Estimates for ideal, clean interfaces

Compound & Functional & Remark & Result \\
\hline
trigonal SnS$_2$(0001)/cubic SiC$_2$N$_4$(111) & ML-estimated r2SCAN+rVV10 & - & work of separation (WoS) 0.26 J/m^2 \\
I4/mmm TiAl3(001) on Pna21 MgGeN2(010) & ML-estimated r2SCAN+rVV10 & this method failed a lab check: work of separation & work of separation (WoS) 2.84 J/m^2 \\
hexagonal ZrB$_2$(10$\bar{1}$1)/orthorhombic Ca$_2$Ge(001) & ML-estimated r2SCAN+rVV10 & this method failed a lab check: work of separation & work of separation (WoS) 1.72 J/m^2 \\
CuPd(110) on top of MgF$_2$(100) (rutile structure) & ML-estimated r2SCAN+rVV10 & this method failed a lab check: a work of adhesion's change between two substrates & interfacial cleavage energy 0.42 J/m^2 \\
R-3m B(01-12) on P2/c MgWO4(010) & ML-estimated r2SCAN+rVV10 & - & work of separation (WoS) 2.4 J/m^2 \\
cubic ScAl$_3$(110)/L12 VIr$_3$(100) & ML-estimated r2SCAN+rVV10 & - & work of separation (WoS) 4.62 J/m^2 \\
hexagonal Pt$_2$Si$_3$(0001)/trigonal PtSe$_2$(0001) & ML-estimated r2SCAN+rVV10 & - & work of separation (WoS) 1.55 J/m^2 \\
Pmmn CuTe(001) on P63/mmc Os(0001) & ML-estimated r2SCAN+rVV10 & - & work of separation (WoS) 1.63 J/m^2 \\
Pm-3m FeCo(110) on P-3m1 BaMg2Sb2(0001) & ML-estimated r2SCAN+rVV10 & this method failed a lab check: work of separation & work of separation (WoS) 1.79 J/m^2 \\
cubic NdB$_6$(111)/rhombohedral Ni$_3$Se$_2$(11$\bar{2}$0) & ML-estimated r2SCAN+rVV10 & - & work of separation (WoS) 2.43 J/m^2 \\
cubic V$_3$Sb(110)/α-V$_2$C(010) & ML-estimated r2SCAN+rVV10 & - & work of separation (WoS) 6.1 J/m^2 \\
fcc Pb(111)/cubic HfB$_{12}$(111) & ML-estimated r2SCAN+rVV10 & - & work of separation (WoS) 1.85 J/m^2 \\
hexagonal ScAl$_3$C$_3$(0001)/spinel ZnCr$_2$O$_4$(111) & ML-estimated r2SCAN+rVV10 & - & work of separation (WoS) 2.16 J/m^2 \\
Li(110) on TiSi2(010) (C49 structure) & ML-estimated r2SCAN+rVV10 & this method has passed no lab check, and failed one on pairs that react & interfacial cleavage energy 1.92 J/m^2 \\
α-Pt$_2$Si(101)/cubic AlAs(111)B & ML-estimated r2SCAN+rVV10 & this method failed a lab check: work of separation & work of separation (WoS) 2.28 J/m^2 \\
cubic SiC$_2$N$_4$(111)/cubic Na$_2$S(111) & ML-estimated r2SCAN+rVV10 & - & work of separation (WoS) 1.09 J/m^2 \\